crystal  theory  remark  unrelaxed work of adhesion [J/m²]
amorphous HfO<sub>2</sub> with an YHf metal gate  ML-r²SCAN  a learned potential made the glass  3.63
amorphous ZrO<sub>2</sub> with a crystalline IrNi metal gate  ML-r²SCAN  a learned potential made the glass  1.62